crystal	space group	functional	remark	result
V$_2$NiO$_5$ (10$\bar{1}$1)	P$\bar{3}$m1	ML-r2SCAN+U	-	surface energy σ 0.7 J m-2
crystalline Zn$_3$Au gate on a-SiO$_2$	-	ML-r2SCAN	a learned potential made the glass; this method failed a lab check	effective work function of the metal on the dielectric 4.3 eV